| Compound | Method | Conduction band offset of MgO with respect to Zn2V2O7 [eV] |
|---|---|---|
| MgO (100)/Zn2V2O7 (111) heterostructure | ML-r2SCAN+rVV10 with HSE06 band edges | 4.24 |